# Estimates from a network trained on simulations for materials that may not exist

## O8 Ru1 Zr3 (space group Immm), neutral Zr monovacancy, Zr-rich growth conditions
ML-r²SCAN results
defect formation enthalpy ΔH_f: 11.9 eV

## ZnAs2(100) (P21/c) on MoSe2(0001) (P63/mmc)
ML-r²SCAN+rVV10 with HSE06 band edges results
valence band offset of ZnAs2 with respect to MoSe2: 0.8 eV